Rough figures, taken from calculations and perturbed at random.

Q: What is the approximate DFT (r2SCAN) segregation energy (from the interior of Si0.5Ge0.5) for a substitutional C impurity (Ge or Si site) at the Si0.5Ge0.5-on-Si(001) interface (0.84·10¹⁴ at./cm²) (remark: the alloy is an ordered stand-in)? A: about -0.2 eV.
The work of separation that approximate r2SCAN+rVV10 assigns to SnO (001) on top of Ga2Se3 (010) is 0.2 J/m².
We consider the H–H complex (H_i–H_i) in hexagonal La2O3, for which the approximate PBE0 transition level above valence band (0/-2) is about 3.7 eV.
[approximate hybrid DFT (HSE06)] The binding energy (positive if they attract) (v_Si(-1) + v_Si(-1) → v_Si–v_Si(-2)) for a silicon divacancy (V_Si–V_Si) in 4H-SiC (remark: v_Si–v_Si(-2) can rearrange into a lower defect; v_Si can rearrange into a lower defect) is -0.83 eV.
